Output of a DFT surrogate for possibly hypothetical materials (not simulated directly)

ML-r2SCAN with HSE06's shift predicts that non-crystalline SiO₂-MgO-Y₂O₃ (molar ratio 63.3:34.7:2) (remark: a learned potential made the glass; this method failed a lab check) has an estimated band gap energy by the Tauc method of 6.3 eV. ML-r2SCAN with HSE06's shift gives amorphous Al80Fe12Zr8 oxide (remark: a learned potential made the glass; this method failed a lab check) an estimated band gap energy by the Tauc method of 4.5 eV.